# Output of a DFT surrogate (not calculations)

Task: estimate the ML-r2SCAN result for SnAu₄Sb₃ (space group #221).
Answer: minimum principal-axis bare plasma energy ħω_p,min 8.87 eV

Task: estimate the ML-r2SCAN result for CaAu8 (space group I4/mmm).
Answer: minimum principal-axis bare plasma energy ħω_p,min 5.89 eV